Learned estimates of DFT results for real and hypothetical materials (not first-principles results):

a NbS2 contact to monolayer MoSSe (Se side down) was studied in ML-r2SCAN+rVV10, where its work of adhesion W_adh for rigid separation equals 0.4 J/m^2.
Within ML-r2SCAN meta-GGA, amorphous Sb50Mg50 oxynitride with 9% N (remark: a learned potential made the glass) is found to have an energy of formation of -2.1 eV/atom.